ML estimates

[ML-DFT (r2SCAN)] monoclinic Na2BiUO6 (#14), (010) facet: surface energy = 0.64 J/m2